A fitted model's guesses for possibly hypothetical materials.

When Pnma Ir2Si(010) on Fm-3m K2Pt(111) is calculated with ML-r2SCAN+rVV10 with HSE06 band edges (remark: this method failed a lab check), the electron barrier is 0.5 eV.
We ran ML-r2SCAN+rVV10 with HSE06 band edges on CaAgAs(0001) [P-62m] with a PdCoO2(01-15) [R-3m] overlayer, lattice match 2 (remark: this method failed a lab check) and found that its electron barrier is 0.4 eV.
We ran ML-r2SCAN+rVV10 with HSE06 band edges on RuAl2(001) [Fddd] with a LuIr2(111) [Fd-3m] overlayer (remark: this method failed a lab check) and found that its electron barrier is 0.9 eV.
We ran ML-r2SCAN+rVV10 with HSE06 band edges on CeO2(110) [Fm-3m] with a Nb3Pt(110) [Pm-3n] overlayer (remark: this method failed a lab check) and found that its electron barrier is 0.6 eV.
We ran ML-r2SCAN+rVV10 with HSE06 band edges on Al2O3(0001) [R-3c] with a ZrAl3(001) [I4/mmm] overlayer (remark: this method failed a lab check) and found that its electron barrier is 3.9 eV.
We ran ML-r2SCAN+rVV10 with HSE06 band edges on Pm-3m NbIr3(110) on Ima2 Ca2Al2O5(010) (remark: this method failed a lab check) and found that its electron barrier is 2.0 eV.
We ran ML-r2SCAN+rVV10 with HSE06 band edges on Fd-3m MgCu2(100) on Ibam Na3AgO2(001) (remark: this method failed a lab check) and found that its electron barrier is 0.5 eV.
When RbCl(100) [Fm-3m] with a TiN(100) [Fm-3m] overlayer is calculated with ML-r2SCAN+rVV10 with HSE06 band edges (remark: this method failed a lab check), the electron barrier is 1.3 eV.
When MgF2(110) [P42/mnm] with an IrSi(010) [Pnma] overlayer is calculated with ML-r2SCAN+rVV10 with HSE06 band edges (remark: this method failed a lab check), the electron barrier is 2.9 eV.
We ran ML-r2SCAN+rVV10 with HSE06 band edges on P-3m1 Ag2F(10-10) on Pm-3m Sr3BiN(100) (remark: this method failed a lab check) and found that its electron barrier is 1.0 eV.
We ran ML-r2SCAN+rVV10 with HSE06 band edges on C(110) [Fd-3m] with a CuAu3(100) [Pm-3m] overlayer (remark: this method failed a lab check) and found that its electron barrier is 4.1 eV.
When K2S(111) [Fm-3m] with an InTe(111) [Fm-3m] overlayer is calculated with ML-r2SCAN+rVV10 with HSE06 band edges (remark: this method failed a lab check), the electron barrier is 1.6 eV.
We ran ML-r2SCAN+rVV10 with HSE06 band edges on BaSi2O5(100) [Pnma] with an Au(110) [Fm-3m] overlayer (remark: this method failed a lab check) and found that its electron barrier is 3.7 eV.
We ran ML-r2SCAN+rVV10 with HSE06 band edges on SrSiO3(10-1) [C2/c] with a Ti2AlN(0001) [P63/mmc] overlayer (remark: this method failed a lab check) and found that its electron barrier is 1.4 eV.
When RbSmO2(10-14) [R-3m] with a RuO2(110) [P42/mnm] overlayer, lattice match 2 is calculated with ML-r2SCAN+rVV10 with HSE06 band edges (remark: this method failed a lab check; 4f levels left out), the electron barrier is 3.4 eV.
When MgO(100) [Fm-3m] with a MoB(001) [I41/amd] overlayer is calculated with ML-r2SCAN+rVV10 with HSE06 band edges (remark: this method failed a lab check), the electron barrier is 3.4 eV.
When Li3NbO4(110) [I-43m] with an Ag(100) [Fm-3m] overlayer is calculated with ML-r2SCAN+rVV10 with HSE06 band edges (remark: this method failed a lab check), the electron barrier is 1.6 eV.
We ran ML-r2SCAN+rVV10 with HSE06 band edges on ScNiBi(110) [F-43m] with an Au(110) [Fm-3m] overlayer (remark: this method failed a lab check) and found that its electron barrier is 0.3 eV.
When Pmn21 WTe2(001) on Fm-3m Na2Se(111) is calculated with ML-r2SCAN+rVV10 with HSE06 band edges (remark: this method failed a lab check), the electron barrier is 2.4 eV.
We ran ML-r2SCAN+rVV10 with HSE06 band edges on BaMoO4(101) [I41/a] with a SrMg(100) [Pm-3m] overlayer (remark: this method failed a lab check) and found that its electron barrier is 0.3 eV.
When CuGaSe2(110) [I-42d] with an Ir(110) [Fm-3m] overlayer is calculated with ML-r2SCAN+rVV10 with HSE06 band edges (remark: this method failed a lab check), the electron barrier is 0.4 eV.
When P63/mmc Co(0001) on Cmcm DyCl3(010) is calculated with ML-r2SCAN+rVV10 with HSE06 band edges (remark: this method failed a lab check; 4f levels left out), the electron barrier is 0.4 eV.
When Ga2S3(010) [Cc] with a C(0001) [P63/mmc] overlayer is calculated with ML-r2SCAN+rVV10 with HSE06 band edges (remark: this method failed a lab check), the electron barrier is 1.0 eV.
We ran ML-r2SCAN+rVV10 with HSE06 band edges on Xe(111) [Fm-3m] with an YSi2(11-20) [P6/mmm] overlayer (remark: this method failed a lab check) and found that its electron barrier is 2.2 eV.
When PdS2(001) [Pbca] with a W(111) [Pm-3n] overlayer is calculated with ML-r2SCAN+rVV10 with HSE06 band edges (remark: this method failed a lab check), the electron barrier is 0.4 eV.
We ran ML-r2SCAN+rVV10 with HSE06 band edges on GaP(110) [F-43m] with a Fe(100) [Im-3m] overlayer (remark: this method failed a lab check) and found that its electron barrier is 1.3 eV.
When Bi2Se3(10-1) [P21/c] with an Ir(110) [Fm-3m] overlayer is calculated with ML-r2SCAN+rVV10 with HSE06 band edges (remark: this method failed a lab check), the electron barrier is 0.0 eV.
When P63/mmc Zr2InN(10-10) on I-42d CuGaS2(101) is calculated with ML-r2SCAN+rVV10 with HSE06 band edges (remark: this method failed a lab check), the electron barrier is 0.9 eV.
We ran ML-r2SCAN+rVV10 with HSE06 band edges on BaCu2O2(100) [I41/amd] with a V3Sn(111) [Pm-3n] overlayer (remark: this method failed a lab check) and found that its electron barrier is 0.5 eV.
When Pnnm CuSe2(001) on I-42d CdSnP2(100) is calculated with ML-r2SCAN+rVV10 with HSE06 band edges (remark: this method failed a lab check), the electron barrier is 0.5 eV.
When HfZrO4(001) [P-1] [baddeleyite (001)] with a ZrTe(10-11) [P-6m2] overlayer is calculated with ML-r2SCAN+rVV10 with HSE06 band edges (remark: this method failed a lab check), the electron barrier is 0.8 eV.
When InBO3(10-11) [R-3c] with a Ti5Si3(10-10) [P63/mcm] overlayer is calculated with ML-r2SCAN+rVV10 with HSE06 band edges (remark: this method failed a lab check), the electron barrier is 0.4 eV.